Output of a DFT surrogate for possibly hypothetical materials (not first-principles results).

ML-r2SCAN meta-GGA run on Au2Bi on Ga2AsP (001) finished: interface energy = 0.52 J/m²
ML-r2SCAN meta-GGA run on TiAl2 on CdTe (110) finished: interface energy = 1.07 J/m²
ML-r2SCAN meta-GGA run on VSb2 on GaN (0001) finished: interface energy = 1.38 J/m²
ML-r2SCAN meta-GGA run on RuB2 on InGaAs2 (001) finished: interface energy = 1.54 J/m²
ML-r2SCAN meta-GGA run on HfNi2Ga on AlN (10-10) finished: interface energy = 1.70 J/m²
ML-r2SCAN meta-GGA run on BaSi on GaN (000-1) finished: interface energy = 0.91 J/m²
ML-r2SCAN meta-GGA run on TaB on c-BN (001) finished: interface energy = 4.59 J/m²
ML-r2SCAN meta-GGA run on RhSb on c-BN (110) finished: interface energy = 3.79 J/m²
ML-r2SCAN meta-GGA run on Au3In on 3C-SiC (001) finished: interface energy = 1.12 J/m²
ML-r2SCAN meta-GGA run on Cr on InGaP2(110) finished: interface energy = 1.21 J/m²
ML-r2SCAN meta-GGA run on YNi on GaAs (110) finished: interface energy = -1.34 J/m²
ML-r2SCAN meta-GGA run on NbCrN on AlGaAs2 (110) finished: interface energy = 0.57 J/m²
ML-r2SCAN meta-GGA run on Pt3Sn on CdTe (001) finished: interface energy = 0.67 J/m²
ML-r2SCAN meta-GGA run on CuGa2 on 6H-SiC (000-1) finished: interface energy = 1.38 J/m²
ML-r2SCAN meta-GGA run on V on GaSb (110) finished: interface energy = 0.65 J/m²
ML-r2SCAN meta-GGA run on Hf2Cu on Si (110), with Li segregation finished: interface energy = -0.01 J/m²
ML-r2SCAN meta-GGA run on Ti3Rh5 on In2AsP (110) finished: interface energy = 0.60 J/m²
ML-r2SCAN meta-GGA run on YIr2 on ZnO (10-10) finished: interface energy = -1.15 J/m²
ML-r2SCAN meta-GGA run on Bi on BAs (001) finished: interface energy = 0.65 J/m²
ML-r2SCAN meta-GGA run on Ru2P on β-Ga2O3 (-201) finished: interface energy = 1.59 J/m²
ML-r2SCAN meta-GGA run on RhBi on AlGaN2 (0001) finished: interface energy = 1.70 J/m²
ML-r2SCAN meta-GGA run on Cd on c-BN (110) finished: interface energy = 3.38 J/m²
ML-r2SCAN meta-GGA run on VSi2 on BP(001) finished: interface energy = 1.95 J/m²
ML-r2SCAN meta-GGA run on Ta2B on F-terminated diamond (001) finished: interface energy = -0.96 J/m²
ML-r2SCAN meta-GGA run on TiSi on AlGaAs2 (110) finished: interface energy = 1.04 J/m²
ML-r2SCAN meta-GGA run on Pt on CdZnTe2 (110) finished: interface energy = 0.38 J/m²
ML-r2SCAN meta-GGA run on PdCu3 on diamond (001) finished: interface energy = 4.30 J/m²
ML-r2SCAN meta-GGA run on Mo3S4 on Si (110), with Zr segregation finished: interface energy = 0.39 J/m²
ML-r2SCAN meta-GGA run on HfRh3 on CdS (000-1) finished: interface energy = 0.20 J/m²
ML-r2SCAN meta-GGA run on ZrRu2 on Si (111), with Al segregation finished: interface energy = -0.41 J/m²
ML-r2SCAN meta-GGA run on TaRu on 6H-SiC (000-1) finished: interface energy = 1.21 J/m²
ML-r2SCAN meta-GGA run on PtSi on O-terminated diamond (110) finished: interface energy = -1.14 J/m²